Machine-learning estimates, not calculations

Calculations on orthorhombic Bi$_{2}$TeO$_{5}$ (100) on tetragonal BaMoO$_{4}$ (001) with ML-estimated r2SCAN+rVV10 yield an ideal work of separation of 0.53 J m⁻².

Calculations on cubic Ni$_{3}$Ge (110) on rhombohedral BaTiF$_{6}$ (01-12) with ML-estimated r2SCAN+rVV10 (remark: this method failed a lab check: work of separation) yield an ideal work of separation of 0.81 J m⁻².

With ML-estimated r2SCAN+rVV10, we obtain for cubic ZnCr$_{2}$O$_{4}$ (110) on cubic ZnSe (110) an ideal work of separation of 1.11 J m⁻².

Calculations on P63/mmc La(0001) on P63/mmc ZrNi3(10-11) with ML-estimated r2SCAN+rVV10 yield an ideal work of separation of 3.67 J m⁻².

Calculations on Pm-3m TbHg(111) on P-3m1 CaCd2As2(0001) with ML-estimated r2SCAN+rVV10 (remark: this method failed a lab check: work of separation) yield an ideal work of separation of 1.64 J m⁻².

Calculations on cubic Cs (100) on tetragonal Mo$_{2}$B (001) with ML-estimated r2SCAN+rVV10 yield an ideal work of separation of 1.18 J m⁻².

Calculations on Fm-3m Au(111) on Pnma BaCO3(100) with ML-estimated r2SCAN+rVV10 (remark: this method failed a lab check: work of separation) yield an ideal work of separation of 0.57 J m⁻².

With ML-estimated r2SCAN+rVV10, we obtain for Ca (001)/Ta-terminated tungsten carbide-structured TaN (0001) (remark: this method has passed no lab check, and failed one on pairs that react) an ideal work of separation of 2.49 J m⁻².

Calculations on Pm-3m LaPb3(100) on F-43m BAs(110) with ML-estimated r2SCAN+rVV10 (remark: this method failed a lab check: work of separation) yield an ideal work of separation of 1.31 J m⁻².

With ML-estimated r2SCAN+rVV10, we obtain for F-43m AgI(100) on Fm-3m KCl(110) an ideal work of separation of 0.35 J m⁻².

With ML-estimated r2SCAN+rVV10, we obtain for tetragonal CsN$_{3}$ (100) on rhombohedral CdCl$_{2}$ (0001) an ideal work of separation of 0.2 J m⁻².

Calculations on cubic Au (110) on cubic LiZn (110) with ML-estimated r2SCAN+rVV10 yield an ideal work of separation of 2.72 J m⁻².